Pm-3m Ni3Ge(100) on R-3m NaTlO2(10-11)
functional: ML-r2SCAN+rVV10
remark: this method failed a lab check
ideal work of separation (W_sep): 2.28 J/m^2

Fd-3m PrMg2(100) on P4/nmm ThOTe(001)
functional: ML-r2SCAN+rVV10
remark: this method failed a lab check
ideal work of separation (W_sep): 0.96 J/m^2

LaMg3(111) [Fm-3m]/titanium diselenide (0001) [P-3m1]
functional: ML-r2SCAN+rVV10
remark: this method failed a lab check
ideal work of separation (W_sep): 1.84 J/m^2

Pm-3m KZnF3(110) on Aem2 Bi2TeO5(100)
functional: ML-r2SCAN+rVV10
remark: this method failed a lab check
ideal work of separation (W_sep): 0.56 J/m^2

Cu2SnTe3(101) [Imm2]/magnesium chloride (0001) [P-3m1]
functional: ML-r2SCAN+rVV10
remark: this method failed a lab check
ideal work of separation (W_sep): 0.17 J/m^2

strontium zirconate (001) [Pnma]/Zr2Se(100) [Pnnm]
functional: ML-r2SCAN+rVV10
remark: this method failed a lab check
ideal work of separation (W_sep): 1.78 J/m^2

lead fluoride (111) [Fm-3m]/TiGa3(101) [I4/mmm]
functional: ML-r2SCAN+rVV10
remark: this method failed a lab check
ideal work of separation (W_sep): 1.09 J/m^2

aluminum(111) [Fm-3m]/NbGa3(112) [I4/mmm]
functional: ML-r2SCAN+rVV10
remark: this method failed a lab check
ideal work of separation (W_sep): 2.41 J/m^2

germanium(110) [Fd-3m]/calcium peroxide (001) [I4/mmm]
functional: ML-r2SCAN+rVV10
remark: this method failed a lab check
ideal work of separation (W_sep): 1.85 J/m^2

Ca3SiO(001) [Pnma]/bismuth oxybromide (001) [P4/nmm]
functional: ML-r2SCAN+rVV10
remark: this method failed a lab check
ideal work of separation (W_sep): 0.64 J/m^2

lanthanum copper oxyselenide (100) [P4/nmm]/BiCuS2(100) [Pnma]
functional: ML-r2SCAN+rVV10
remark: this method failed a lab check
ideal work of separation (W_sep): 0.82 J/m^2

Nb3Te(100) [Pm-3n]/PZT 50/50 (110) [I4mm] [perovskite (100)]
functional: ML-r2SCAN+rVV10
remark: this method failed a lab check
ideal work of separation (W_sep): 2.43 J/m^2

niobium disilicide (0001) [P6222]/lead telluride (100) [Fm-3m]
functional: ML-r2SCAN+rVV10
remark: this method failed a lab check
ideal work of separation (W_sep): 1.30 J/m^2

PtIn2(110) [Fm-3m]/platinum manganese (001) [P4/mmm]
functional: ML-r2SCAN+rVV10
remark: this method failed a lab check
ideal work of separation (W_sep): 2.86 J/m^2

AuSn4(001) [Ccce]/silver indium selenide (110) [I-42d]
functional: ML-r2SCAN+rVV10
remark: this method failed a lab check
ideal work of separation (W_sep): 0.64 J/m^2

ruthenium ditelluride (100) [Pa-3]/tin(100) [Fd-3m]
functional: ML-r2SCAN+rVV10
remark: this method failed a lab check
ideal work of separation (W_sep): 1.20 J/m^2